Machine-learning estimates, not calculations

{"formula": "hexagonal Zr5Al3C(10-10) on hexagonal AuSn(10-10)", "xc": "estimated r²SCAN+rVV10", "ideal work of separation [J/m²]": 2.9}